This document contains no calculations or measurements, only machine-learned estimates of what each named method would give. Some random noise has been added.

Next is CuZn(110) bonded to CuAl2-structured Ni2B(101) with O at a coverage of 0.25 ML in between (remark: not checked against measurements), where estimated DFT (r2SCAN) puts the relaxed separation work (lower of the values for leaving the impurity on the film or on the substrate) at 1.9 J/m^2.
Applied to Sb(0001) on TiO2(110) (rutile type) with 1.3e15 Zr atoms per square centimetre between them (remark: this method failed a lab check: a work of adhesion's change between two substrates), estimated r2SCAN+rVV10 gives the relaxed separation work (lower of the values for leaving the impurity on the film or on the substrate) as about 2.5 J/m^2.
For a system consisting of the In(101)-on-CrB-structured VB(111) interface carrying Ti at a dose of 4.6e14 cm^-2 (remark: not checked against measurements), the estimated DFT (r2SCAN) film-substrate work of separation (including relaxation, with the impurity remaining on the surface where it is more stable) is 2.4 J/m^2.
Going by estimated r2SCAN+rVV10, the relaxed work of separation (impurity left on the energetically preferred surface) for ruthenium diboride-structured RuB2(110) coated with Ir(001), with B at a dose of 4.6e14 cm^-2 at the boundary (remark: this method has passed no lab check, and failed one on pairs that react) should be 4.0 J/m^2.
For an overlayer of In(101) on orthorhombic perovskite-structured YAlO3(100) with H at 0.27 monolayer coverage at the buried interface (remark: not checked against measurements), we find the estimated DFT (r2SCAN) work of separation to be 0.3 J/m^2.
